{"formula": "a-Te0.62Zr0.38O2", "xc": "ML-r2SCAN+rVV10", "remark": "a learned potential made the glass", "ρ [g cm⁻³]": 5.28}
{"formula": "a-YSiOxNy (Y:Si = 58:42, O:N = 70:30)", "xc": "ML-r2SCAN+rVV10", "remark": "a learned potential made the glass", "ρ [g cm⁻³]": 4.31}
{"formula": "a-Ge24Se70Te6", "xc": "ML-r2SCAN+rVV10", "remark": "a learned potential made the glass", "ρ [g cm⁻³]": 4.25}
{"formula": "a-Hf0.39Si0.25Sr0.2Nb0.16O1.88", "xc": "ML-r2SCAN+rVV10", "remark": "a learned potential made the glass", "ρ [g cm⁻³]": 5.75}